Learned estimates of DFT results for possibly hypothetical materials.

Task: estimate the ML-r2SCAN+rVV10 with HSE06 band edges result for P-3m1 ThCu2P2(0001) on C2/c LaNbO4(22-1).
Answer: ΔEv (film relative to the substrate) 3.48 eV

Q: What does ML-r2SCAN+rVV10 with HSE06 band edges give for the rhombohedral NaTlO2(10-14)/orthorhombic P2O5(100) heterojunction?
A: The ΔEv (film relative to the substrate) is 4.93 eV.